Machine-learning estimates, not calculations

ML-predicted r2SCAN+rVV10 gives MoC(101̄1) [P6̄m2]/Pt(111) [Fm3̄m] a work of separation W_sep of 4.34 J/m2. ML-predicted r2SCAN+rVV10 gives NiAl(110) [Pm3̄m]/LiI(100) [Fm3̄m] (remark: this method failed a lab check: work of separation) a work of separation W_sep of 0.33 J/m2. ML-predicted r2SCAN+rVV10 predicts that P2/c InTaO4(010) on Pnma LaAsTe(001) has a work of separation W_sep of 1.02 J/m2. ML-predicted r2SCAN+rVV10 gives TiB₂(101̄1) [P6/mmm]/HfTe₂(0001) [P3̄m1] a work of separation W_sep of 0.68 J/m2. ML-predicted r2SCAN+rVV10 gives Pm-3n Mo3Ga(110) on Pm-3m ScPt(110) a work of separation W_sep of 3.35 J/m2. ML-predicted r2SCAN+rVV10 gives NiAl(110) [Pm3̄m]/Ca₃SnO(110) [Pm3̄m] (remark: this method failed a lab check: work of separation) a work of separation W_sep of 1.3 J/m2. ML-predicted r2SCAN+rVV10 predicts that Pnma Sr2Si(001) on P-3m1 La2O2S(01-11) has a work of separation W_sep of 0.66 J/m2. ML-predicted r2SCAN+rVV10 gives Fm-3m Ca(100) on I4/mmm Ba3In2O6(001) (remark: this method failed a lab check: work of separation) a work of separation W_sep of 1.22 J/m2. ML-predicted r2SCAN+rVV10 gives I4/mmm WSi2(001) on Fd-3m ScNi2(111) a work of separation W_sep of 4.46 J/m2. ML-predicted r2SCAN+rVV10 gives Pnma NiGe(011) on Pm-3m TmAu(111) a work of separation W_sep of 2.79 J/m2. ML-predicted r2SCAN+rVV10 predicts that Cmc21 Bi2SiO5(100) on Pnma CaTiO3(010) has a work of separation W_sep of 1.68 J/m2. ML-predicted r2SCAN+rVV10 gives Fm-3m LiI(111) on R-3 NiTiO3(0001) a work of separation W_sep of 1.14 J/m2. ML-predicted r2SCAN+rVV10 gives ZnCl₂(100) [Pna2₁]/MnS(100) [Fm3̄m] a work of separation W_sep of 0.61 J/m2. ML-predicted r2SCAN+rVV10 predicts that YH₂(111) [Fm3̄m]/Li(111) [Im3̄m] has a work of separation W_sep of 0.9 J/m2. ML-predicted r2SCAN+rVV10 gives MgI₂(011̄1) [P3̄m1]/NaF(100) [Fm3̄m] a work of separation W_sep of 0.35 J/m2. ML-predicted r2SCAN+rVV10 predicts that ScCl₃(0001) [R3̄]/Ba₃P₂O₈(0001) [R3̄m] has a work of separation W_sep of 0.19 J/m2. ML-predicted r2SCAN+rVV10 predicts that MoO₂(101) [P4₂/mnm]/Zn₂PN₃(100) [Cmc2₁] (remark: this method failed a lab check: work of separation) has a work of separation W_sep of 2.14 J/m2. ML-predicted r2SCAN+rVV10 gives Zn(0001) [P6₃/mmc]/Zr₅Te₄(110) [I4/m] a work of separation W_sep of 1.02 J/m2. ML-predicted r2SCAN+rVV10 gives I4/mmm VNi3(101) on P4/mmm CuAu(110) a work of separation W_sep of 3.94 J/m2. ML-predicted r2SCAN+rVV10 gives CaSnO₃(0001) [R3̄]/MgB₉N(0001) [R3̄m] a work of separation W_sep of 0.94 J/m2. ML-predicted r2SCAN+rVV10 gives LuS(100) [Fm3̄m]/CuAlSe₂(110) [I4̄2d] (remark: this method failed a lab check: work of separation) a work of separation W_sep of 0.95 J/m2. ML-predicted r2SCAN+rVV10 predicts that La(111) [Fm3̄m]/NiS(022̄1) [R3m] has a work of separation W_sep of 3.31 J/m2. ML-predicted r2SCAN+rVV10 predicts that CuAu(101) on V2O5(001) (shcherbinaite structure) (remark: this method failed a lab check: a work of adhesion's change between two substrates) has a work of separation W_sep of 0.67 J/m2. ML-predicted r2SCAN+rVV10 predicts that P63/mmc Ru(10-10) on Pm-3m Sr3SnO(110) has a work of separation W_sep of 2.02 J/m2.